Neural-network predictions (not simulated directly)

- amorphous 49.7BaO-46.6ZrO2-3.6In2O3 (mol%): ML-r2SCAN+rVV10 (remark: a learned potential made the glass) formation energy relative to the pure elements -3.3 eV per atom